## Bi2Te3 monolayer supported on WSi2 (110)
ML-r2SCAN+rVV10 with HSE06 band edges results
remark: this method failed a lab check
electron barrier: -0.7 eV

## monolayer SnO on Cu(111)
ML-r2SCAN+rVV10 with HSE06 band edges results
remark: this method failed a lab check
electron barrier: 1.5 eV

## WS2 monolayer supported on Cd (0001)
ML-r2SCAN+rVV10 with HSE06 band edges results
remark: this method failed a lab check
electron barrier: 0.3 eV

## monolayer TiS3 on As(0001)
ML-r2SCAN+rVV10 with HSE06 band edges results
remark: this method failed a lab check
electron barrier: 0.3 eV

## ZrSe2 monolayer supported on Bi (01-12)
ML-r2SCAN+rVV10 with HSE06 band edges results
remark: this method failed a lab check
electron barrier: 0.2 eV

## MoSSe monolayer (Se side down) supported on In (101)
ML-r2SCAN+rVV10 with HSE06 band edges results
remark: this method failed a lab check
electron barrier: 0.5 eV

## Bi2Te3 monolayer supported on Mo (110)
ML-r2SCAN+rVV10 with HSE06 band edges results
remark: this method failed a lab check
electron barrier: -0.7 eV

## MoSi2N4 monolayer supported on Ni (111)
ML-r2SCAN+rVV10 with HSE06 band edges results
remark: this method failed a lab check
electron barrier: 0.2 eV